{"formula": "BaTe2O7", "sg": "P-1", "case": "(01-1) facet, from the bulk band edges", "xc": "ML-r2SCAN", "ionization energy [eV]": 7.25}
{"formula": "Ca3PSe4I bilayer", "xc": "ML-r2SCAN+rVV10", "remark": "this method failed a lab check", "work of separation [J/m²]": 0.251}
{"formula": "Rh2MnSn", "sg": "Fm-3m", "case": "(331) facet", "xc": "ML-r2SCAN", "work function [eV]": 4.29}
{"formula": "MgNb2B6", "sg": "R-3m", "xc": "ML-r2SCAN", "phonon-limited resistivity at 300 K [μΩ cm]": 11.3}
{"formula": "a-Sn–Te–Se (16 at.% Sn, 80 at.% Te and 4 at.% Se)", "xc": "ML-r2SCAN+rVV10", "remark": "a learned potential made the glass", "density [g/cm³]": 5.90}
{"formula": "amorphous Zr–Co alloy (81 at.% Zr and 19 at.% Co)", "xc": "ML-r2SCAN", "remark": "a learned potential made the glass", "density [g/cm³]": 6.86}
{"formula": "YAsO4", "sg": "I41/amd", "case": "La_Y defect", "xc": "ML-r2SCAN with HSE06 band edges", "remark": "further charges may be stable", "transition level above valence band (0/-1) [eV]": 5.82}
{"formula": "CuFeInO4", "sg": "P21/m", "xc": "ML-HSE06", "predicted band gap [eV]": 2.90}